Properties predicted by machine learning for known or invented materials (not calculations)

[ML-DFT-r2SCAN] Sr2Au3In6 [P-62m]: states at Fermi level = 0.351 per eV per atom
[ML-r2SCAN+rVV10] TaRh2Br6 [P-1]: predicted band gap with spin-orbit coupling = 0.65 eV
[ML-DFT-r2SCAN] CePdAg [P-62m]: largest spin moment within a sphere = 0.98 μB
[ML-DFT-r2SCAN] TaNb2Ru5 [Pbam]: spin polarisation at Fermi level = 11 %
[ML-DFT-r2SCAN] ZrY3Pd12 [P4/mmm]: reflectance (633 nm) = 50.6 %
[ML-r2SCAN+rVV10] Al3Sc(111) on a CrB-type VB(101) substrate: spacing = 1.65 Å
[ML-r2SCAN+rVV10] hexagonal Sc5Si3(0001) on a cubic ZrO2(111) substrate: shortest distance across = 2.02 Å
[ML-DFT-r2SCAN] PtMnNi6 [P4/mmm]: elastic constant (C11) = 290 GPa